Estimated by a model fitted to DFT

Q: What does ML-estimated r2SCAN+rVV10 give for Cu(110) deposited on Ti3Se4(11-20)?
A: The work of separation is 1.1 J/m².

Q: What does ML-estimated r2SCAN+rVV10 give for CrB4(100) deposited on Pd3Sn(100)?
A: The work of separation is 4.2 J/m².

Task: estimate the ML-estimated r2SCAN+rVV10 result for I222 Ag2BaSnSe4(010) on P42/mmc PtS(101).
Answer: work of separation 0.9 J/m²

Q: What does ML-estimated r2SCAN+rVV10 give for ZrN(100) deposited on PdGa(110)?
A: The work of separation is 2.2 J/m².

Task: estimate the ML-estimated r2SCAN+rVV10 result for Al-terminated 211 MAX-type Ti2AlC(0001) with a Be(0001) overlayer (remark: this method has passed no lab check, and failed one on pairs that react).
Answer: work of separation 2.5 J/m²

Q: What does ML-estimated r2SCAN+rVV10 give for InTe(100) deposited on Ta2Se3(10-1)?
A: The work of separation is 0.5 J/m².

Q: What does ML-estimated r2SCAN+rVV10 give for I4/mcm Zr2Si(211) on P6/mmm YbSi2(11-20)?
A: The work of separation is 2.4 J/m².

Q: What does ML-estimated r2SCAN+rVV10 give for LiBr(110) deposited on TlBr(110)?
A: The work of separation is 0.6 J/m².

Task: estimate the ML-estimated r2SCAN+rVV10 result for Ta5N6(0001) deposited on FePd(101).
Answer: work of separation 2.8 J/m²

Task: estimate the ML-estimated r2SCAN+rVV10 result for CuAl2(110) deposited on FeSe2(001) (remark: this method failed a lab check: work of separation).
Answer: work of separation 1.9 J/m²

Q: What does ML-estimated r2SCAN+rVV10 give for TiSe(10-10) deposited on trigonal GeO2(10-11) (remark: this method failed a lab check: work of separation)?
A: The work of separation is 1.5 J/m².

Task: estimate the ML-estimated r2SCAN+rVV10 result for Pm-3m LiTl(100) on P-3m1 CaCd2Sb2(10-11) (remark: this method failed a lab check: work of separation).
Answer: work of separation 0.8 J/m²

Task: estimate the ML-estimated r2SCAN+rVV10 result for TaO2(110) deposited on Si(100) (remark: this method failed a lab check: work of separation).
Answer: work of separation 1.9 J/m²

Task: estimate the ML-estimated r2SCAN+rVV10 result for R-3 NaBiO3(0001) on P42/mnm NiF2(101).
Answer: work of separation 0.5 J/m²

Task: estimate the ML-estimated r2SCAN+rVV10 result for HfSi2(010) deposited on ThN(100).
Answer: work of separation 3.8 J/m²

Q: What does ML-estimated r2SCAN+rVV10 give for Mg2PN3(100) deposited on NaScO2(0001)?
A: The work of separation is 1.1 J/m².

Task: estimate the ML-estimated r2SCAN+rVV10 result for LaGa2(0001) deposited on IrGe4(10-10).
Answer: work of separation 2.5 J/m²

Q: What does ML-estimated r2SCAN+rVV10 give for Ta2GaC(0001) deposited on Nb3Sn(110)?
A: The work of separation is 4.6 J/m².

Q: What does ML-estimated r2SCAN+rVV10 give for PdTe2(0001) deposited on GdTaO4(010) (remark: this method failed a lab check: work of separation)?
A: The work of separation is 0.3 J/m².

Q: What does ML-estimated r2SCAN+rVV10 give for NaHoS2(0001) deposited on RbTmO2(0001)?
A: The work of separation is 1 J/m².

Task: estimate the ML-estimated r2SCAN+rVV10 result for Sr2Nb5O9(001) deposited on Cu2S(101) (remark: this method failed a lab check: work of separation).
Answer: work of separation 1.4 J/m²

Q: What does ML-estimated r2SCAN+rVV10 give for HoTl(100) deposited on HfSe2(0001) (remark: this method failed a lab check: work of separation)?
A: The work of separation is 1.7 J/m².

Q: What does ML-estimated r2SCAN+rVV10 give for I4/mmm WSi2(110) on Pnnm InS(010) (remark: this method failed a lab check: work of separation)?
A: The work of separation is 1.6 J/m².

Task: estimate the ML-estimated r2SCAN+rVV10 result for Ti-terminated 211 MAX-type Ti2SC(0001) with a Mo(110) overlayer (remark: this method has passed no lab check, and failed one on pairs that react).
Answer: work of separation 4.6 J/m²